{"compound": "thortveitite-structured Y2Si2O7(110) with a Sn(100) overlayer", "method": "ML-r2SCAN+rVV10 with HSE06 band edges", "electron barrier height [eV]": 2.50}
{"compound": "amorphous BaO/single-layer WS2 stack", "method": "ML-r2SCAN with hybrid band edges", "remark": "a learned potential made the glass; this method failed a lab check", "conduction-edge offset (barrier for electrons) [eV]": 2.38}
{"compound": "Pnma CaH2(100) on Fm-3m YN(100)", "method": "ML-r2SCAN+rVV10", "remark": "this method failed a lab check", "interfacial work of separation [J/m2]": 0.91}
{"compound": "monoclinic Ba2NdBO5", "space_group": "P21, No. 4", "method": "ML-r2SCAN", "static dielectric constant ε_0": 18.7}
{"compound": "FeGe on CdSe(000-1)", "method": "ML-r2SCAN", "interfacial energy per unit area (γ_int) [J/m2]": 1.32}
{"compound": "orthorhombic RuTeSe", "space_group": "Pmn21, No. 31", "method": "ML-HSE06", "estimated VBM–CBM gap [eV]": 0.99}
{"compound": "CoNiGa3", "space_group": "Imma", "system": "(001) surface", "method": "ML-r2SCAN+rVV10", "work function [eV]": 4.50}
{"compound": "orthorhombic ordered SnTe0.5Se0.5", "space_group": "Pmc21, No. 26", "system": "(010) facet", "method": "ML-r2SCAN+rVV10", "γ_surf [J/m2]": 0.30}
{"compound": "B8 beryllium sulfide", "system": "temperature: 300", "method": "ML-r2SCAN+rVV10", "isotopically pure average lattice thermal conductivity at room temperature (r2SCAN, BTE) [W/(m K)]": 12.9}
{"compound": "triclinic La21Fe8Ge12Bi7", "space_group": "P1, No. 1", "method": "ML-r2SCAN", "plasma frequency [eV]": 0.80}
{"compound": "single-layer arsenene supported on Mo(111)", "method": "ML-r2SCAN+rVV10", "unrelaxed interfacial cleavage energy [J/m2]": 4.41}
{"compound": "amorphous AlNbO4/4H-SiC stack", "method": "ML-r2SCAN with hybrid band edges", "remark": "a learned potential made the glass; this method failed a lab check", "conduction-edge offset (barrier for electrons) [eV]": 0.04}
{"compound": "R32 Ni3Se2(10-11) on R-3m Bi2Te2Se(0001)", "method": "ML-r2SCAN+rVV10", "remark": "this method failed a lab check", "interfacial work of separation [J/m2]": 0.40}
{"compound": "AlSb", "space_group": "P63mc", "system": "(10-10) surface", "method": "ML-r2SCAN+rVV10", "ionization potential [eV]": 5.09}
{"compound": "cubic Mg3Pd20P6", "space_group": "Fm-3m, No. 225", "method": "ML-r2SCAN", "average linear thermal expansion coefficient at room temperature [ppm/°C]": 13.7}
{"compound": "tetragonal BaTiO3(100) covered by cubic Xe(110)", "method": "ML-r2SCAN+rVV10", "remark": "this method failed a lab check", "interfacial work of separation [J/m2]": 0.19}
{"compound": "a-(La0.5In0.42Ga0.08)2O3", "method": "ML-r2SCAN+rVV10", "remark": "a learned potential made the glass", "volumetric mass density [g cm⁻³]": 6.37}
{"compound": "trigonal Ca2MgAs2", "space_group": "P-3m1, No. 164", "method": "ML-r2SCAN+rVV10", "heat of formation [eV atom⁻¹]": -1.22}
{"compound": "film of Ti2AlC on O-terminated diamond(100)", "method": "ML-r2SCAN with HSE06 band edges", "remark": "this method failed a lab check", "electron barrier height [eV]": 3.50}
{"compound": "Sn7Sb7Pb2", "space_group": "P21/c", "method": "ML-r2SCAN", "estimated VBM–CBM gap [eV]": 0.00}
{"compound": "triclinic Nb2V6Ni2P14O55", "space_group": "P1, No. 1", "system": "niobium vacancy migration, ion charge: 2, path: the easiest", "method": "ML-HSE06 on a learned potential's paths", "activation barrier for hopping [eV]": 2.52}
{"compound": "tetragonal La5Ag2Si", "space_group": "I4/mcm, No. 140", "system": "(101) facet", "method": "ML-r2SCAN", "γ_surf [J/m2]": 0.85}
{"compound": "tetragonal Ru5Sn7", "space_group": "I4mm, No. 107", "system": "V_Ru^× center, ruthenium chemical potential at its upper limit", "method": "ML-r2SCAN", "formation enthalpy [eV]": 0.72}
{"compound": "Ba3Pb2O3", "space_group": "Imm2", "method": "ML-r2SCAN+rVV10", "estimated VBM–CBM gap [eV]": 0.00}
{"compound": "orthorhombic ScTa6Pd2", "space_group": "Ccce, No. 68", "system": "(110) facet", "method": "ML-r2SCAN", "ΔE_ads(OH) at the r²SCAN level [eV]": -2.33}
{"compound": "a-(Si0.55Ti0.3Zr0.15)O2", "method": "ML-r2SCAN+rVV10", "remark": "a learned potential made the glass", "volumetric mass density [g cm⁻³]": 3.03}
{"compound": "P42/nmc Nb4O5(100) on P4/mmm NbRu(101)", "method": "ML-r2SCAN+rVV10", "remark": "this method failed a lab check", "interfacial work of separation [J/m2]": 4.02}
{"compound": "Al0.625Ga0.375P0.375Sb0.625/In0.8125Ga0.1875P on InP(001)", "method": "ML-HSE06 + spin-orbit coupling", "remark": "this method failed a lab check", "valence-band edge of Al0.625Ga0.375P0.375Sb0.625 above that of In0.8125Ga0.1875P [eV]": 0.54}
{"compound": "rhombohedral RaZr4(PO4)6", "space_group": "R-3, No. 148", "system": "Tm_Ra center", "method": "ML-r2SCAN with HSE06 band edges", "remark": "further charges may be stable; 4f levels left out", "(0/-) thermodynamic transition level above the valence band edge [eV]": 6.04}
{"compound": "amorphous Sn-C alloy (39 at.% C, balance Sn, 2.428 g/cm3)", "method": "ML-r2SCAN", "remark": "a learned potential made the glass", "DC dielectric constant": 21.2}
{"compound": "monoclinic GeAs2O7", "space_group": "P21, No. 4", "method": "ML-r2SCAN+rVV10", "heat of formation [eV atom⁻¹]": -1.43}
{"compound": "ZrC/amorphous SiO2 stack", "method": "ML-r2SCAN", "remark": "a learned potential made the glass", "work of separation with slabs frozen at the interface geometry [J/m2]": 1.37}